At the ML-RPBE level, the (210) surface of CoAu2Mo2Te5 (P4/mmm) shows an adsorption energy of H by RPBE of 0.04 eV.
At the ML model of the study of adsorption in HSE06+D4 (starting from r²SCAN+rVV10's structures) level, the (110) surface plane of Ru3Ag (Fm-3m) shows an adsorption energy of O by HSE06+D4 of -0.46 eV.
At the ML-RPBE level, the (001) surface plane of Mg3Sc2TaN6 (C2/m) shows an adsorption energy of N by RPBE of 1.12 eV.
At the ML-BEEF-vdW, on RPBE's structures level, the (011) surface plane of YP (Pnma) shows an adsorption energy of CO by BEEF-vdW of -0.68 eV.
At the ML-RPBE level, the (001) surface plane of Ga6Sn (P4/nbm) shows an adsorption energy of O by RPBE of 0.64 eV.
At the ML model of the study of adsorption in HSE06+D4 (starting from r²SCAN's structures) level, the (001) surface of Sc3C4 (P4/n) shows an adsorption energy of H by HSE06+D4 of -0.70 eV.
At the ML-BEEF-vdW, on RPBE's structures level, the (001) surface plane of Ti4CSe5 (C2/m) shows an adsorption energy of HCOO by BEEF-vdW of -0.98 eV.
At the ML-r²SCAN level, the (112) surface plane of CuCo3 (I4/mmm) shows an adsorption energy of OOH by r2SCAN of 3.09 eV.
At the ML-RPBE level, the (010) surface plane of Ca3Pt2Zn3 (Cmcm) shows an adsorption energy of CO by RPBE of -0.73 eV.
At the ML model of the study of adsorption in HSE06+D4 (starting from r²SCAN's structures) level, the (100) surface of MgTa2Ir (Pmn21) shows an adsorption energy of H by HSE06+D4 of -1.16 eV.
At the ML-RPBE level, the (100) surface of InSb (F-43m) shows an adsorption energy of H by RPBE of 0.69 eV.
At the ML model of the study of adsorption in HSE06+D4 (starting from r²SCAN's structures) level, the (041) surface plane of YMoO4 (Pbam) shows an adsorption energy of Cl by HSE06+D4 of -1.40 eV.